Neural-network predictions for known or invented materials (not first-principles results):

Calculations on SrU2O7 (I41/amd) with ML-HSE yield an estimated energy gap of 3.78 eV.